1. orthorhombic Y2SeS2 (space group Pnma): ML-DFT (r2SCAN) effective mass of electrons 0.49 m0
2. triclinic La6Zr2SN2O9 (space group P-1), Si substitutional on N: ML-r2SCAN with HSE06 band edges (remark: further charges may be stable) (0/-1) acceptor level above the valence band 2.44 eV